Estimated by a model fitted to DFT

When a nearest-neighbor pair of a Be atom at an interstitial site and O in place of one N atom in wurtzite GaN [P63mc] is calculated with estimated HSE06, the binding energy with pair and constituents neutral is 0.04 eV.
We ran estimated HSE06 on Cu at an interstitial site in the first coordination shell of As substituting for Si in 4H-SiC [P63mc] and found that its binding energy of the +2 complex is -0.44 eV.